Estimated by a model fitted to DFT

Compound, Theory, Remark, W_sep [J m-2]
Ti2GaN(0001) [P63/mmc] deposited on CaMg2N2(0001) [P-3m1], surrogate r2SCAN+rVV10, this method failed a lab check: work of separation, 1.25
MgBe2N2(0001) [P-3m1] deposited on ZnTiO3(0001) [R-3], surrogate r2SCAN+rVV10, -, 1.88
NbN(10-11) [P-6m2] deposited on FeNi3(110) [Pm-3m], surrogate r2SCAN+rVV10, -, 3.92
VTc(111) [Pm-3m] deposited on Sn(110) [I41/amd], surrogate r2SCAN+rVV10, -, 3.47
Pm-3m RuAl(110) on Fm-3m ZrN(100), surrogate r2SCAN+rVV10, -, 2.85
Ni2B(211) [I4/mcm] deposited on V6Si5(010) [Ibam], surrogate r2SCAN+rVV10, -, 4.24
P63/mmc NiSb(10-11) on P-3m1 CaMg2As2(0001), surrogate r2SCAN+rVV10, this method failed a lab check: work of separation, 1.47
LaGa2(10-11) [P6/mmm] deposited on V3B2(201) [P4/mbm], surrogate r2SCAN+rVV10, -, 2.74
Mg(0001) [P63/mmc] deposited on GaN(10-10) [P63mc], surrogate r2SCAN+rVV10, this method failed a lab check: work of separation, 1.93
Bi2SiO5(100) [Cmc21] deposited on CdP2(110) [Pna21], surrogate r2SCAN+rVV10, -, 1
Ti5Te4(110) [I4/m] deposited on Gd2BiO2(101) [I4/mmm], surrogate r2SCAN+rVV10, -, 1.39
I4/mmm Sr3Ti2O7(001) on I4/mmm Ca2ZnN2(001), surrogate r2SCAN+rVV10, -, 0.79
Pnnm Pd2B(101) on Im-3m Ta(100), surrogate r2SCAN+rVV10, -, 4.69
TaO2(100) [P42/mnm] deposited on Cr3Si(111) [Pm-3n], surrogate r2SCAN+rVV10, -, 2.67
Ni3Si(110) [Pm-3m] deposited on ScNi2(111) [Fd-3m], surrogate r2SCAN+rVV10, -, 4.42
Ti6Ge5(010) [Ibam] deposited on YB12(100) [Fm-3m], surrogate r2SCAN+rVV10, -, 3.22